Neural-network predictions for real and hypothetical materials:

[ML-r2SCAN+rVV10] monoclinic MoO2(10-1)/orthorhombic SrHfO3(010) (remark: this method failed a lab check): W_sep = 1.44 J m-2
[ML-r2SCAN meta-GGA] Ca3B2Ti3O12 [Ia-3d], B and Ti on each other's sites, charge: 0: energy required to interchange two atoms on nearby lattice sites = 1.71 eV
[ML-r2SCAN meta-GGA] AlTa3O6 [P-3m1]: modulus of rigidity (G) = 119 GPa
[ML-r2SCAN meta-GGA] RbAg2Pt3 [Cmmm]: room-temperature resistivity = 13.3 μΩ-cm
[ML-r2SCAN+rVV10] Mg2BeZnCd4Sb8 [Pc]: average linear thermal expansion coefficient at 300 K = 9.5 ×10⁻⁶ K⁻¹
[ML-r2SCAN+rVV10] amorphous Sn51Si30In19 oxide (remark: a learned potential made the glass): energy of formation = -2.08 eV atom⁻¹
[ML-r2SCAN+rVV10 with HSE06 band edges] In2GeS [I-42d], antisite S on the In sublattice (remark: further charges may be stable): ε(0/+1) − Ev = 0.17 eV
[ML-r2SCAN meta-GGA] Bi2Ge3Se6 [R-3m], neutral Se vacancy, Se-rich: formation energy = 1.66 eV
[ML-r2SCAN meta-GGA] Sr2ZnS2F2 [P-4m2] (remark: without LO-TO splitting): highest phonon wavenumber at q = 0 (without LO–TO splitting) = 352 cm⁻¹
[ML-RPBE] Sr4Mn3O10 (100) surface [Cmce]: RPBE ΔE_ads(*H) = -1.10 eV
[ML-r2SCAN+rVV10] Fe(110)/V-terminated V3Si(111) (A15 type) (remark: this method failed a lab check): W_sep = 4.28 J m-2
[ML-r2SCAN meta-GGA] Y2Au/GaN(10-10) interface: interfacial energy γ = -0.89 J m-2